ML-r2SCAN+rVV10 predicts that a TiSe2 contact to monolayer GaS has an ideal work of separation (unrelaxed) of 0.2 J m-2.

ML-r2SCAN+rVV10 predicts that orthorhombic GeF2(011) deposited on rhombohedral MgAl2Se4(0001) (remark: this method failed a lab check) has a separation work of 0.2 J m-2.

ML-r2SCAN gives monoclinic Zn4Mg3CaGe [C2/c] a Drude plasma energy ħΩ_p of 4.2 eV.

ML-r2SCAN with HSE06's shift gives amorphous Ge7Sr6S34Te53 (remark: a learned potential made the glass; this method failed a lab check) an estimated Tauc gap energy E_T of 0.8 eV.

ML-r2SCAN, quasi-harmonic to first order gives hexagonal Os2Ti [P6222] a direction-averaged linear expansion coefficient α_L(300 K) computed with the r2SCAN functional of 6 10⁻⁶/K.

ML-r2SCAN predicts that the (111) surface of LiY4AlFe2 [C2/m] has an E_vac − E_F of 2.9 eV.

ML-r2SCAN+rVV10 gives bilayer Bi2Se2Te (remark: this method failed a lab check) an interfacial work of separation of 0.29 J m-2.

an ML model of a learned potential predicts that melt-quenched amorphous Se0.71Sb0.15Te0.14 has a mass density (ρ) of 4.9 g/cm3.

ML-r2SCAN predicts that hexagonal BeLa2GeSiB [P63mc] has a Drude plasma energy ħΩ_p of 3.3 eV.

ML-r2SCAN+rVV10 gives monoclinic Pd2Ga7Th7S8 [P21/m] an estimated E_gap of 0.0 eV.

ML-r2SCAN gives SrPt2GeAs [I4mm] a bulk modulus B of 103 GPa.

ML-r2SCAN+rVV10 predicts that a Sn(100) contact to monolayer GeS has an ideal work of separation (unrelaxed) of 0.5 J m-2.

ML-r2SCAN+rVV10 gives an isolated Cu impurity in elemental bismuth-II an enthalpy of solution from the pure element of 1.1 eV.

ML-r2SCAN gives RbKP2O6 [Cc] an estimated E_gap of 5.8 eV.

ML-r2SCAN+U predicts that Cu2PdO4 [I41/a] has a bulk modulus B of 173 GPa.

ML-r2SCAN with HSE06 band edges predicts that carbon replacing bismuth in cubic P3BiN4 [P-43m] (remark: further charges may be stable) has a (0/+) defect level above the top of the valence band of 0.5 eV.

ML-HSE06 gives Bi2Sn5O13 [P21/m] an estimated E_gap of 3.3 eV.

ML-r2SCAN predicts that monoclinic Y6O10 [C2/m] has an isotopically pure average lattice thermal conductivity at room temperature (r2SCAN, BTE) of 6 W/mK.

ML-r2SCAN predicts that the trigonal CdCu2O3(10-10) surface [P-3m1] (from the bulk band edges) has an ionisation energy of 5.7 eV.

ML-r2SCAN with HSE06 band edges predicts that interstitial Se in Cs2PbCdSe4 [C2] (in the growth that favours it most) (remark: further charges may be stable) has a formation energy with the Fermi level at midgap of 0.7 eV.

an ML model of a dielectric-dependent hybrid+SOC gives the LaSc0.75In0.25O3/PbSnO3 heterojunction, strained to Sr0.5Pb0.5Hf0.75Ti0.25O3 (001) (remark: this method failed a lab check) a valence band offset (LaSc0.75In0.25O3 relative to PbSnO3) of -0.6 eV.

ML-HSE06 predicts that Mn26BeO27 [F-43m] has an estimated E_gap of 2.0 eV.

ML-r2SCAN+rVV10 gives the orthorhombic MgCa4S5(121) surface [Immm] an ionisation energy of 5.2 eV.

ML-r2SCAN+rVV10 gives the Ca-terminated CaTiO3(010)–Zn(0001) interface (remark: this method failed a lab check) an ideal work of separation (W_sep) of 0.8 J m-2.